Machine-learning estimates, not calculations

ML-HSE06 gives the N_P-Sr_Ga complex in zinc-blende GaP in F-43m a binding energy of the complex formed via N_P(0) + Sr_Ga(+1) → N_P–Sr_Ga(+1) of 0.88 eV.

surrogate HSE06 gives B on Y's site next to N on O's site in bixbyite Y2O3 a binding energy (positive if they attract) (between neutral defects) of 0.85 eV.

ML-estimated HSE06 predicts that P on O's site next to interstitial F in β-Ga2O3 has a complex binding energy with E_F at the conduction band's bottom of -0.08 eV.

ML-HSE06 gives Li on Hf's site next to Ta on Hf's site in HfZrO4 in Pc (an ordered alloy) a binding energy, neutral complex from neutral partners of 3.88 eV.

ML-HSE06 predicts that vanadium (V, which isn't a vacancy) on Ge's site next to Zn on Ge's site in diamond-cubic Ge in Fd-3m has an Eb for vanadium_Ge (q = +1) + Zn_Ge (q = -2) → (vanadium_Ge–Zn_Ge) (q = -1) (energy released on pairing) of 0.91 eV.

estimated HSE06 gives Se at a site normally held by O immediately neighbouring substitutional Zr on the Al site in α-Al2O3 a binding energy (positive if they attract) (Se_O(0) + Zr_Al(-1) + e⁻ → Se_O–Zr_Al(-2)) of 0.86 eV.

surrogate HSE06 predicts that a nearest-neighbor pair of substitutional I on the O sublattice and F at an O site in monoclinic ZrO2 has a binding energy (attraction positive) for F_O(0) + I_O(-1) → F_O–I_O(-1) of 0.61 eV.

estimated HSE06 gives interstitial C next to interstitial vanadium (V, which isn't a vacancy) in diamond cubic Si in Fd-3m a binding energy (positive if they attract) (C_i(0) + vanadium_i(0) → C_i–vanadium_i(0)) of 2.29 eV.

ML-estimated HSE06 predicts that Si occupying one O site as a nearest neighbour of Cd substituting for Ti in tetragonal SrTiO3 has a binding energy (attraction positive) for Cd_Ti(-2) + Si_O(-2) → Cd_Ti–Si_O(-4) of -0.06 eV.

ML-predicted HSE06 predicts that an extra O atom between lattice sites adjacent to one O atom in an interstitial position in 2H-MoS2 in P63/mmc has a complex binding energy, O_i(0) + O_i(0) → O_i–O_i(0) of 0.34 eV.

estimated HSE06 gives the P_B-Sn_B complex in hexagonal BN a complex binding energy, P_B(0) + Sn_B(+1) → P_B–Sn_B(+1) of 1.49 eV.

estimated HSE06 gives a nearest-neighbor pair of a scandium atom occupying a silicon site and substitutional boron on the silicon sublattice in α-quartz SiO2 a pair binding energy at total charge 0 of 1.49 eV.

estimated HSE06 gives substitutional Be on the Hf site directly beside the Y_Hf substitutional defect in HfO2 in Pca21 a fixed-charge binding energy for Be_Hf(+1) + Y_Hf(-1) → Be_Hf–Y_Hf(0) of 1.12 eV.

estimated HSE06 gives a complex of Be occupying one C site and an extra Cr atom between lattice sites at nearest-neighbour separation in diamond (C) a defect-pair binding energy for Be_C(-2) + Cr_i(+1) → Be_C–Cr_i(-1) of 3.57 eV.

ML-predicted HSE06 gives the nearest-neighbour pair of the C_i defect and one Cl atom in an interstitial position in wurtzite AlN a binding energy at E_F = the valence band's top of -1.62 eV.

estimated HSE06 predicts that a single Ge atom replacing Ti paired with the Zr-on-Ti substitution at nearest-neighbour distance in rutile TiO2 has a binding energy, neutral complex from neutral partners of -0.08 eV.

ML-predicted HSE06 gives the As_O-Si_Al complex in rhombohedral LaAlO3 a binding energy (positive if they attract) (As_O(+1) + Si_Al(+1) → As_O–Si_Al(+2)) of 0.25 eV.

ML-predicted HSE06 predicts that P substituting for O paired with a Co atom at an interstitial site in rock-salt MgO has a binding energy of the complex formed via P_O(-1) + Co_i(+1) → P_O–Co_i(0) of 1.14 eV.

estimated HSE06 predicts that Ba at a Si site next to Sb replacing a Si atom in zinc-blende SiGe in F-43m (an ordered alloy) has a defect-pair binding energy for Ba_Si(-2) + Sb_Si(+1) → Ba_Si–Sb_Si(-1) of 0.42 eV.

estimated HSE06 predicts that a La_Zr substitution next to a Ti_Zr substitution in zircon (ZrSiO4) has a neutral-state association energy of 0.33 eV.

ML-estimated HSE06 gives one C atom in an interstitial position directly beside substitutional Sn on the Si site in 4H-SiC a binding energy of the pair in charge state +2 of 0.07 eV.

ML-predicted HSE06 predicts that a single C atom replacing O in the first coordination shell of K at an interstitial site in hexagonal La2O3 in P-3m1 has a binding energy, neutral complex from neutral partners of 2.52 eV.

surrogate HSE06 predicts that Ag on Zn's site next to Zn on Ga's site in crystalline InGaZnO4, with Ga and Zn ordered in rows has a neutral complex dissociation energy of 0.26 eV.

ML-HSE06 gives C substituting for O directly beside interstitial Na in rutile GeO2 a binding energy with pair and constituents neutral of 2.1 eV.